# Neural-network predictions for known or invented materials (not simulated directly)

Task: estimate the ML-r2SCAN with HSE06 band edges result for Sc replacing Ag in Ag2VO2(AsO4) (space group P-1, no. 2) (growth conditions most conducive to defect formation) (remark: further charges may be stable).
Answer: energy of defect formation with the Fermi level at the gap centre 1.7 eV

Task: estimate the ML-r2SCAN with HSE06's shift result for amorphous aluminum niobium barium zirconium oxide (Al0.38Nb0.29Ba0.29Zr0.04O1.665) (remark: a learned potential made the glass; this method failed a lab check).
Answer: predicted E_g (Tauc) 4.9 eV

Task: estimate the ML-DFT-r2SCAN result for the (11-1) face of Ti6CdCuSi2O14 (space group P-1, no. 2).
Answer: surface energy 0.9 J m⁻²

Q: What does ML-DFT-r2SCAN give for amorphous Si85Ti15 oxynitride with 77% N (remark: a learned potential made the glass)?
A: The ε_s is 10.